Calculated results with some random noise added

With approximate HSE06, we obtain for B in place of one C atom paired with a H_i interstitial in cubic diamond (C) a binding energy for all-neutral constituents of 4.02 eV.